Surrogate-model predictions

W(100) (Im-3m)/YPo(100) (Fm-3m) | estimated r2SCAN+rVV10 | separation work: 2.58 J/m2
TaS2(0001) (P63/mmc)/RbLuO2(10-14) (R-3m) | estimated r2SCAN+rVV10 (remark: this method failed a lab check: work of separation) | separation work: 0.68 J/m2
film of Sr(111) on TiAl-terminated Ti3AlN(001) | estimated r2SCAN+rVV10 (remark: this method has passed no lab check, and failed one on pairs that react) | ideal work of separation (W_sep): 1.41 J/m2
Zr5Te4(110) (I4/m)/Ir2Si(100) (Pnma) | estimated r2SCAN+rVV10 | separation work: 2.77 J/m2
HoTl(110) (Pm-3m)/Y3Ge5(001) (Fdd2) | estimated r2SCAN+rVV10 | separation work: 1.84 J/m2
Ge(100) (Fd-3m)/AlAs(100) (F-43m) | estimated r2SCAN+rVV10 | separation work: 1.57 J/m2
Pnma PtSi(100) on Pnma SrNbO3(010) | estimated r2SCAN+rVV10 | separation work: 2.24 J/m2
Ta2AlC(0001) (P63/mmc)/Ru4Si3(001) (Pnma) | estimated r2SCAN+rVV10 | separation work: 5.28 J/m2
NbTe4(110) (P4/mcc)/BaAu2O4(112) (I41/a) | estimated r2SCAN+rVV10 (remark: this method failed a lab check: work of separation) | separation work: 1.54 J/m2
ZrIr3(100) (Pm-3m)/YCu5(10-10) (P6/mmm) | estimated r2SCAN+rVV10 | separation work: 4.59 J/m2
IrO2(100) (P42/mnm)/BaMoO4(112) (I41/a) | estimated r2SCAN+rVV10 (remark: this method failed a lab check: work of separation) | separation work: 1.14 J/m2
LaPt2(100) (Fd-3m)/PtIn2(111) (Fm-3m) | estimated r2SCAN+rVV10 | separation work: 2.02 J/m2
NbIr3(110) (Pm-3m)/AgCuS(010) (Cmcm) | estimated r2SCAN+rVV10 (remark: this method failed a lab check: work of separation) | separation work: 3.18 J/m2
film of Ga(010) on BaO-terminated BaTiO3(001) | estimated r2SCAN+rVV10 (remark: this method failed a lab check: a work of adhesion's change between two substrates) | ideal work of separation (W_sep): 0.59 J/m2
PtF4(010) (Fdd2)/GaN(10-10) (P63mc) | estimated r2SCAN+rVV10 | separation work: 1.43 J/m2
Cmcm Zr3AlN(001) on Fm-3m MgO(100) | estimated r2SCAN+rVV10 (remark: this method failed a lab check: work of separation) | separation work: 0.82 J/m2
FeAl6(001) (Cmcm)/Cu2HgSiTe4(103) (I-42m) | estimated r2SCAN+rVV10 (remark: this method failed a lab check: work of separation) | separation work: 1.54 J/m2
Fe3O4(100) (Fd-3m)/Ti3AlC(100) (Pm-3m) | estimated r2SCAN+rVV10 | separation work: 4.3 J/m2
Sm2O2Se(01-11) (P-3m1)/NaYS2(10-14) (R-3m) | estimated r2SCAN+rVV10 | separation work: 0.97 J/m2
P63/mmc Re(0001) on Cmc21 Zn2PN3(100) | estimated r2SCAN+rVV10 (remark: this method failed a lab check: work of separation) | separation work: 2.44 J/m2
CoGa3(001) (P42/mnm)/LaRh(010) (Cmcm) | estimated r2SCAN+rVV10 | separation work: 2.24 J/m2
Pd(111) (Fm-3m)/NiAs(10-11) (P63/mmc) | estimated r2SCAN+rVV10 | separation work: 3.18 J/m2
TeO2(100) (P41212)/BaCl2(001) (Pnma) | estimated r2SCAN+rVV10 | separation work: 0.74 J/m2
MoN(11-20) (P63mc)/Li2O(111) (Fm-3m) | estimated r2SCAN+rVV10 (remark: this method failed a lab check: work of separation) | separation work: 1.47 J/m2
Im-3m W(110) on Cmcm KCuO2(110) | estimated r2SCAN+rVV10 (remark: this method failed a lab check: work of separation) | separation work: 0.44 J/m2
P63/mmc CuS(0001) on C2/m TaAs2(20-1) | estimated r2SCAN+rVV10 | separation work: 1.13 J/m2
film of CuPd(110) on WO2(111) | estimated r2SCAN+rVV10 (remark: this method has passed no lab check, and failed one on pairs that react) | ideal work of separation (W_sep): 1.9 J/m2
TiAlN2(001) (P4/mmm) [rock salt (100)]/CuAl(001) (C2/m) | estimated r2SCAN+rVV10 | separation work: 3.15 J/m2
Cmc21 MoP2(021) on P63/mmc Mg(0001) | estimated r2SCAN+rVV10 | separation work: 1.9 J/m2
Fd-3m MgSc2S4(100) on R-3m RbNdO2(10-14) | estimated r2SCAN+rVV10 | separation work: 1.1 J/m2
LaPb3(100) (Pm-3m)/RbCaF3(100) (Pm-3m) | estimated r2SCAN+rVV10 (remark: this method failed a lab check: work of separation) | separation work: 0.6 J/m2
film of Zn(0001) on MgSiN2(100) | estimated r2SCAN+rVV10 (remark: this method failed its lab check) | ideal work of separation (W_sep): 1.4 J/m2